crystal  space group  functional  remark  result
Ca₆Au₂N  Cmcm  ML-r2SCAN+rVV10  -  energy of formation -0.69 eV per atom
RuO₂(110)–monolayer ZrSe₃ interface  -  ML-r2SCAN+rVV10 with HSE06 band edges  this method failed a lab check  electron barrier 0.58 eV